A fitted model's guesses for possibly hypothetical materials (not first-principles results)

ML-r²SCAN+rVV10 predicts that ZrGe3 (space group No. 63) has a shear modulus of 77 GPa.

ML-r²SCAN+U+rVV10 gives a Na2CuS2O8(011) slab (space group No. 2) a surface energy of 0.3 J/m².

ML-r²SCAN+rVV10 predicts that cubic LaPd3(111) on an orthorhombic AlGaN2(010) [wurtzite (10-10)] substrate, coincidence cell 2 (remark: this method failed a lab check) has a work of separation of 2.2 J/m².

ML-r²SCAN+U predicts that a FeMnNaO4(001) slab (space group No. 74) has a surface energy of 1.0 J/m².

ML-r²SCAN+U gives Mn and Ba on each other's sites in Ba5Mn5O13 (space group P4/m) (charge: 0) an energy to exchange two nearby atoms of 4.5 eV.

ML-DFT-HSE06 gives C4H16Sb5NO11 (space group P1) an estimated band gap of 4.0 eV.

ML-DFT-HSE06 gives amorphous Al-Si-Y-O-N (cation ratio Al:Si:Y = 42:35:23, N/(N+O) = 0.23) (remark: a learned potential made the glass) an estimated gap with tail states of 4.5 eV.

ML-DFT-r2SCAN predicts that amorphous indium boron oxide (B/(In+B) = 0.33) (remark: a learned potential made the glass) has a static dielectric constant of 13.

ML-DFT-HSE06 predicts that BiMgF5 (space group P21/c) has an estimated band gap of 6.4 eV.

ML-DFT-r2SCAN gives hafnium phosphide (HfP) (space group No. 194) a plasma frequency of 3.2 eV.

ML-DFT-r2SCAN predicts that amorphous MgTaSiOx (Mg:Ta:Si = 44:43:13) (remark: a learned potential made the glass) has a formation energy of -3.0 eV/atom.

ML-DFT-r2SCAN gives ordered K0.5Na0.5F (space group No. 166) an electronic permittivity by r2SCAN of 1.9.

ML-DFT-r2SCAN predicts that Sn2Y6OP (space group No. 225) has an estimated band gap of 0.0 eV.

ML-DFT-r2SCAN gives the 6H-SiC(000-1)/VGe2 interface an interface energy of 2.0 J/m².

ML-r²SCAN with HSE06 band edges predicts that the Cd2SeTe(001)/La2Sn5 interface (remark: this method failed a lab check) has an electron barrier of -0.3 eV.

ML-r²SCAN+rVV10 predicts that Y16Te2As6Se3S5 (space group C2/m) has a plasma frequency of 3.6 eV.